Estimated by a model fitted to DFT

According to ML-predicted r2SCAN+rVV10, Fm-3m Fe3Al(100) on I41md TaAs(103) has a W_sep of 3.12 J/m^2. According to ML-predicted r2SCAN+rVV10, Fm-3m NbN(100) on P63/mmc Dy(0001) has a W_sep of 2.81 J/m^2.